# ML estimates for materials that may not exist

ML-r2SCAN+rVV10 run on melt-quenched amorphous B0.58In0.42O0.6N0.6 (remark: a learned potential made the glass) finished: energy of formation = -1.38 eV atom⁻¹
ML-r²SCAN run on Mn9Zn6Pd24Ru5Rh36 (P1) finished: predicted energy gap = 0.00 eV
ML-r²SCAN run on Nb6MnRu (I4/mmm, no. 139), (114) slab finished: WF = 4.37 eV
ML-r²SCAN run on Nb3Cu3N (Fd-3m) finished: intrinsic resistivity at 300 K = 104 micro-ohm cm
ML-r2SCAN+rVV10 run on C8H12O2 (P-1, no. 2) finished: predicted energy gap = 4.45 eV
ML-r²SCAN run on amorphous HfO2/largely disordered BePt interface (remark: a learned potential made the glass) finished: unrelaxed interfacial separation energy per unit area = 2.98 J/m²
ML-r²SCAN run on Sc5In4Cd (Pmmm, no. 47) finished: E_form = -0.49 eV atom⁻¹
ML-r2SCAN+rVV10 run on LuAs3S6 (P-6) finished: predicted energy gap = 1.24 eV
ML-PBE0 run on WSi2O7 (P42/mmc) finished: predicted energy gap = 5.04 eV
an ML model of a dielectric-dependent hybrid + SOC run on SrGeO3–Ag0.5K0.5TaO3 heterointerface, coherently strained to (001)-oriented KTa0.75Sb0.25O3 (remark: this method failed a lab check) finished: VBO (SrGeO3 relative to K0.5Ag0.5TaO3) = 0.11 eV
ML-r2SCAN with HSE06's shift run on melt-quenched amorphous 91.7SiO2–4.2B2O3–4.2HfO2 (mol%) (remark: a learned potential made the glass; this method failed a lab check) finished: predicted Tauc optical gap = 7.26 eV
ML-r2SCAN and HSE06 run on Zn3Bi2O2F8 (Pa-3) finished: static relative permittivity = 15.2
ML-r2SCAN+rVV10 with HSE06 band edges run on monolayer α-In2Se3 (tetrahedral In down)/Bi(01-12) (remark: this method failed a lab check) finished: ΦBn = 0.29 eV
ML-r2SCAN+rVV10 run on CaCd5P4 (P-3m1, no. 164) finished: shear modulus = 29.7 GPa
ML-r2SCAN+U run on BaMn3Bi2F14 (Pmn2_1, no. 31) finished: shear modulus = 24.6 GPa
ML-r2SCAN+rVV10 with HSE06 band edges run on Ca5MgTe6 (C2/m, no. 12), Li atom occupying a Mg lattice site (remark: further charges may be stable) finished: (+/0) CTL above the VBM = 0.01 eV